Approximate values from a learned model for known or invented materials (not calculations).

Task: estimate the ML-r2SCAN result for SrRbHF<sub>2</sub> in P4/mmm.
Answer: hole mass 1.57 m₀

Q: What does ML-r2SCAN give for AlBa<sub>2</sub>KP<sub>3</sub> in C2/m?
A: The hole mass is 1.03 m₀.

Q: What does ML-r2SCAN give for Na<sub>2</sub>CuSe<sub>2</sub>O<sub>8</sub> in P-1?
A: The hole mass is 12.9 m₀.

Task: estimate the ML-r2SCAN+U+rVV10 result for Cs3MnCl5 in I4/mcm.
Answer: hole mass 7.4 m₀